* amorphous Co53Zr43Ta4 oxide: ML-r²SCAN (remark: a learned potential made the glass) static dielectric constant 19.3
* triclinic Cl6 Ge1 Pb1 Rb2 (P1): ML-r2SCAN+rVV10 effective hole mass 0.266 m_e